| formula | theory | remark | ΔEf [eV atom⁻¹] |
|---|---|---|---|
| amorphous 51.2Al2O3-23.6TeO2-18.9ZrO2-6.3Sc2O3 (mol%) | ML-r2SCAN+rVV10 | a learned potential made the glass | -2.97 |
| a-Se16Nb63S21 | ML-r2SCAN+rVV10 | a learned potential made the glass | -0.63 |
| amorphous Ti82Nb9Pb9 oxide | ML-r2SCAN+rVV10 | a learned potential made the glass | -3.15 |
| a-Zn28Ge8Se64 | ML-r2SCAN+rVV10 | a learned potential made the glass | -0.40 |
| amorphous Si39Fe38Mg23 oxide | ML-r2SCAN+rVV10 | a learned potential made the glass | -2.69 |
| Ni75Pt10Zr15 metallic glass | ML-DFT-r2SCAN | a learned potential made the glass | -0.20 |
| a-Ta23Sb7As70 | ML-r2SCAN+rVV10 | a learned potential made the glass | -0.23 |
| amorphous Si88H12 at 2.272 g/cm³ | ML-r2SCAN+rVV10 | a learned potential made the glass | 0.26 |
| amorphous In14Si15Te71 | ML-r2SCAN+rVV10 | a learned potential made the glass | -0.07 |
| amorphous 73Y2O3-27Bi2O3 (mol%) | ML-r2SCAN+rVV10 | a learned potential made the glass | -3.15 |
| Ga55La45 metallic glass | ML-DFT-r2SCAN | a learned potential made the glass | -0.46 |
| a-Si0.68Y0.14In0.11Zr0.07O0.645N0.82 | ML-r2SCAN+rVV10 | a learned potential made the glass | -1.95 |
| a-Si0.8Hf0.2O1.063N0.624 | ML-r2SCAN+rVV10 | a learned potential made the glass | -2.30 |
| Nb6Sb2Hf92 metallic glass | ML-r2SCAN+rVV10 | a learned potential made the glass | 0.11 |
| a-Ge14Se80S6 | ML-r2SCAN+rVV10 | a learned potential made the glass | -0.03 |
| W74Ni17P9 metallic glass | ML-DFT-r2SCAN | a learned potential made the glass | 0.24 |
| amorphous 64.5HfO2-21.5TeO2-7.5Nb2O5-6.5TiO2 (mol%) | ML-r2SCAN+rVV10 | a learned potential made the glass | -3.06 |
| a-Mg0.67Hf0.22Ba0.11O0.785N0.29 | ML-r2SCAN+rVV10 | a learned potential made the glass | -2.55 |
| a-Si72C7N7H14 (mass density 2.295 g cm⁻³) | ML-r2SCAN+rVV10 | a learned potential made the glass | 0.10 |
| amorphous 48.5Ta2O5-46.2ZrO2-5.4Al2O3 (mol%) | ML-r2SCAN+rVV10 | a learned potential made the glass | -3.21 |
| amorphous Sn75Hf15Ni10 oxide | ML-r2SCAN+rVV10 | a learned potential made the glass | -2.04 |
| amorphous Sb17Ge16W10Sc57 | ML-r2SCAN+rVV10 | a learned potential made the glass | -0.50 |
| amorphous Ge13Se61S26 | ML-r2SCAN+rVV10 | a learned potential made the glass | -0.02 |
| amorphous Al51N49 oxide | ML-r2SCAN+rVV10 | a learned potential made the glass | -2.14 |
| amorphous 86.9HfO2-8.4MgO-4.7Ta2O5 (mol%) | ML-r2SCAN+rVV10 | a learned potential made the glass | -3.63 |
| amorphous Ta33S67 | ML-r2SCAN+rVV10 | a learned potential made the glass | -1.02 |
| a-Si0.88Li0.12O0.728N0.728 | ML-r2SCAN+rVV10 | a learned potential made the glass | -1.91 |
| a-Sb25Si33P10S32 | ML-r2SCAN+rVV10 | a learned potential made the glass | -0.17 |
| amorphous 41.8GeO2-31.6ZrO2-15.2Al2O3-11.4Y2O3 (mol%) | ML-r2SCAN+rVV10 | a learned potential made the glass | -2.94 |
| amorphous Ta60Si40 oxynitride with 23% N | ML-r2SCAN+rVV10 | a learned potential made the glass | -2.52 |
| amorphous 72.6TiO2-27.4Al2O3 (mol%) | ML-r2SCAN+rVV10 | a learned potential made the glass | -3.26 |
| a-W0.82B0.11La0.07O1.631N0.733 | ML-r2SCAN+rVV10 | a learned potential made the glass | -1.87 |